Within ML-DFT-HSE06, the (010) surface of orthorhombic Y2GeTe4 in Fdd2, orthorhombic (from the bulk band edges) is found to have an ionization energy of 5.3 eV.
Within ML-DFT-HSE06, the (110) surface of orthorhombic Sr2Ta2O7 (strontium pyrotantalate) in Cmcm, orthorhombic (from the bulk band edges) is found to have an ionization energy of 6.6 eV.
Within ML-DFT-HSE06, the (11-20) surface of rhombohedral AlCSO3F3 in R-3, rhombohedral (from the bulk band edges) is found to have an ionization energy of 9.4 eV.
The (010) surface of orthorhombic CsErSiS4 in P212121, orthorhombic (from the bulk band edges) was studied in ML-r²SCAN+rVV10 (remark: 4f levels left out), where its ionization energy equals 6.2 eV.
The (010) surface of X1-erbium monosilicate (from the bulk band edges) was studied in ML-DFT-HSE06 (remark: 4f levels left out), where its ionization energy equals 8.1 eV.
The (110) surface of cubic Lu2W3O12 (lutetium tungstate) in Ia-3d, cubic (from the bulk band edges) was studied in ML-DFT-HSE06, where its ionization energy equals 10.1 eV.
The (001) surface of tetragonal WSeS (tungsten sulfoselenide) in P-4n2, tetragonal (from the bulk band edges) was studied in ML-r²SCAN+rVV10, where its ionization energy equals 5.3 eV.
The (11-20) surface of rhombohedral GaRh3O6 in R-3, rhombohedral (from the bulk band edges) was studied in ML-DFT-r2SCAN, where its ionization energy equals 5.6 eV.
The (110) surface of tetragonal BeSiN2 (beryllium silicon nitride) in I-42d, tetragonal (from the bulk band edges) was studied in ML-DFT-r2SCAN, where its ionization energy equals 7.2 eV.
Within ML-r²SCAN+rVV10, the (010) surface of orthorhombic Ba3VP3O in Pnma, orthorhombic (from the bulk band edges) is found to have an ionization energy of 3.1 eV.
The (010) surface of monoclinic YAlS3 in C2/c, monoclinic (from the bulk band edges) was studied in ML-DFT-HSE06, where its ionization energy equals 6.9 eV.
The (101) surface of mullite-type Bi2Ga2Fe2O9 (from the bulk band edges) was studied in ML-DFT-r2SCAN, where its ionization energy equals 5.6 eV.
The (001) surface of tetragonal Al2AsP in I-42d, tetragonal (from the bulk band edges) was studied in ML-DFT-HSE06, where its ionization energy equals 6.0 eV.
The (100) surface of monoclinic Mo2SiO8 in C2, monoclinic (from the bulk band edges) was studied in ML-DFT-HSE06, where its ionization energy equals 9.5 eV.
The (10-1) surface of alpha-samarium metaborate (from the bulk band edges) was studied in ML-DFT-HSE06 (remark: 4f levels left out), where its ionization energy equals 7.9 eV.
Within ML-DFT-r2SCAN, the (111) surface of tetragonal K2Ac2Hf3O10 in I4/mmm, tetragonal (from the bulk band edges) is found to have an ionization energy of 4.8 eV.